Machine-learning estimates, not calculations

surrogate DFT-HSE06 run on zinc-blende SiGe in F-43m, vanadium (V, which isn't a vacancy) on Si's site next to interstitial Be, an ordered alloy finished: binding energy of the complex for (vanadium(Si)–Be(i))[+] formed from vanadium(Si)[0] + Be(i)[+] (positive means attraction) = 1.05 eV
ML-predicted DFT-HSE06 run on β-gallium oxide, Cu interstitial paired with Cl substituting for O (Cu(i)–Cl(O)) finished: binding energy of the complex for (Cl(O)–Cu(i))[0] formed from Cl(O)[+] + Cu(i)[-] (positive means attraction) = 0.74 eV
ML-predicted DFT-HSE06 run on A-lanthanum oxide, Sc substituting for La paired with Be substituting for La (Sc(La)–Be(La)) finished: binding energy of the complex for (Be(La)–Sc(La))[3-] formed from Be(La)[2-] + Sc(La)[-] (positive means attraction) = 0.24 eV
estimated DFT-HSE06 run on cubic indium oxide, Mo substituting for In paired with Ca substituting for In (Mo(In)–Ca(In)) finished: binding energy of the complex for (Ca(In)–Mo(In))[2+] formed from Ca(In)[-] + Mo(In)[3+] (positive means attraction) = 1.37 eV
ML-predicted DFT-HSE06 run on hexagonal boron nitride, Ta substituting for B paired with Si substituting for B (Ta(B)–Si(B)) finished: binding energy of the complex for Fermi level at the conduction band minimum (positive means attraction) = 0.62 eV
estimated DFT-HSE06 run on baddeleyite (zirconia), F interstitial paired with W substituting for Zr (F(i)–W(Zr)) finished: binding energy of the complex for (W(Zr)–F(i))[0] formed from W(Zr)[+] + F(i)[-] (positive means attraction) = 0.4 eV
ML-predicted DFT-HSE06 run on wurtzite GaN in P63mc, Ag on Ga's site next to a vacancy of Ga finished: binding energy of the complex for neutral pair from neutral constituents (positive means attraction) = 1.8 eV
ML-DFT-HSE06 run on cubic diamond (carbon), Na interstitial paired with a substitutional Al impurity (Na(i)–Al(C)) finished: binding energy of the complex for neutral pair from neutral constituents (positive means attraction) = 5.73 eV
ML-predicted DFT-HSE06 run on quartz-type germanium dioxide, Cr interstitial paired with Hf substituting for Ge (Cr(i)–Hf(Ge)) finished: binding energy of the complex for (Hf(Ge)–Cr(i))[2+] formed from Hf(Ge)[0] + Cr(i)[2+] (positive means attraction) = 0.34 eV
ML-DFT-HSE06 run on low quartz (silica), Y substituting for Si paired with C substituting for Si (Y(Si)–C(Si)) finished: binding energy of the complex for neutral pair from neutral constituents (positive means attraction) = 1.52 eV
estimated DFT-HSE06 run on c-silicon, Ni interstitial paired with a substitutional Pd impurity (Ni(i)–Pd(Si)) finished: binding energy of the complex for (Pd(Si)–Ni(i))[+] formed from Pd(Si)[+] + Ni(i)[0] (positive means attraction) = 0.41 eV
surrogate DFT-HSE06 run on monoclinic hafnium oxide in P21/c, no. 14, Nb substituting for Hf paired with I substituting for O (Nb(Hf)–I(O)) finished: binding energy of the complex for neutral pair from neutral constituents (positive means attraction) = 1.73 eV
surrogate DFT-HSE06 run on sapphire (alumina), Fe interstitial paired with a vacant Al site (Fe(i)–Va(Al)) finished: binding energy of the complex for (Va(Al)–Fe(i))[2-] formed from Va(Al)[3-] + Fe(i)[+] (positive means attraction) = 2.53 eV
ML-predicted DFT-HSE06 run on bixbyite yttrium oxide, Co interstitial paired with C substituting for O (Co(i)–C(O)) finished: binding energy of the complex for (C(O)–Co(i))[-] formed from C(O)[2-] + Co(i)[+] (positive means attraction) = 1.65 eV
ML-estimated DFT-HSE06 run on anatase titanium dioxide, Fe interstitial paired with Be substituting for Ti (Fe(i)–Be(Ti)) finished: binding energy of the complex for Fermi level at the conduction band minimum (positive means attraction) = 0.81 eV
estimated DFT-HSE06 run on zinc-blende InP in F-43m, Nb on In's site next to P on In's site finished: binding energy of the complex for (Nb(In)–P(In))[4+] formed from Nb(In)[2+] + P(In)[2+] (positive means attraction) = -1.05 eV